crystal	space group	method	modulus of rigidity (G) [GPa]
tetragonal As3 Ga2 O15 Yb3	I4₁/amd	ML-DFT (r2SCAN)	70
Y2Zr3Zn5	C2/c	ML-DFT-PBEsol	38.2
tetragonal Cs1 Fe16 Sb2 Si14	I4/mmm	ML-DFT (r2SCAN)	52
monoclinic C6 Ca15 S2 Se1	Cm	ML-DFT (r2SCAN)	15.1
trigonal Ta₃V₈Mo intermetallic	P3m1	ML-DFT (r2SCAN)	73
NbCuAsPO6	Fm-3m	ML-r2SCAN+U	44.3
monoclinic Fe2 H2 Ni5 O15 Rb6	C2/c	ML-r2SCAN+U	27.0
orthorhombic holmium beryllium boride HoBeB₄	Cmmm	ML-DFT (r2SCAN)	178